1. amorphous Fe82B7C11: ML-DFT (r2SCAN) (remark: a learned potential made the glass) mass density 7.40 g cm⁻³
2. melt-quenched amorphous Ta₀.₄₆Zr₀.₃₂Li₀.₂₂O₁.₉: ML-r2SCAN+rVV10 (remark: a learned potential made the glass) mass density 6.49 g cm⁻³